Estimated by a model fitted to DFT

Crystal; Case; Functional; Stabilization energy of the pair in N_Si(+1) + Cu_i(+1) → N_Si–Cu_i(+2) [eV]
3C-SiC; nitrogen substituting for silicon next to a copper interstitial; ML-HSE06; 0.12